Estimated by a model fitted to DFT

crystal  case  functional  remark  result
baddeleyite-type HfO2  Be_Hf-Na_i complex  ML-HSE06  shallow levels aren't counted  location of ε(+2/+1) above the valence band edge 0.42 eV
4H-SiC  Al on the Si sublattice directly beside F at a site normally held by Si  estimated HSE06  -  pair binding energy (Al_Si(-1) + F_Si(-1) → Al_Si–F_Si(-2)) 0.17 eV